Surrogate-model predictions

Q: What does ML-r2SCAN give for manganese hopping via vacancies in Ge (Fd-3m) (diamond-cubic, on Ge's site, paired with a vacancy of Ge, charge 0)?
A: The migration barrier is 0.87 eV.

Q: What does ML-predicted HSE06 give for P substituting for In with one Co atom in an interstitial position as its nearest neighbour in InGaZnO4 (P2/m) (an ordered alloy) (remark: shallow levels aren't counted)?
A: The E(+3/+1) − E_VBM is 2.28 eV.

Q: What does estimated r2SCAN give for Ge interstitial in the +2 charge state in ZrSiO4 (zircon-type)?
A: The kinetic barrier to long-range diffusion is 0.57 eV.

Task: estimate the ML-predicted r2SCAN result for Sb_i carrying total charge -1 in Ga2O3 (C2/m) (β-phase).
Answer: migration barrier 0.51 eV